Estimates, from a fitted model

ML-estimated bulk modulus [gigapascals]
Fe0.92Ga0.08Br3O9 31.9
La2FeO4 126
CaMg3Si0.8Zr0.2N4 121
In0.539Ta0.6Nb2.4Te4 73
Sr2AlHO4 83
PrAgSe2 [I41md] 57
Cs2BeH4 12.3
Ca0.25Ni0.75I2 17.3
Sm2.85Yb0.15VO 78
Al0.8Pd6.32Zr0.352V0.528 182
Ir0.91Pd0.09 328
K2SBr6 16.4
SrGeAs2 46.9
CeCoSn5 76
LaSCl4 27.4
SiV6AlN4 229
Ta2Cl 79
Al2La5Ru3 72
NiH2MoO5 61
Cr2Cs2O7 17.4
CsGeS3 13.0
Gd1.8Tb0.2Hf2O7 173
Co3As4 131
Ag5P3 77